Machine-learning estimates, not calculations

Compound; Method; Work of separation W_sep [J m⁻²]
trigonal ZrTe2 (0001)/orthorhombic Pt2Ge3 (201) junction; ML-estimated r²SCAN+rVV10; 0.61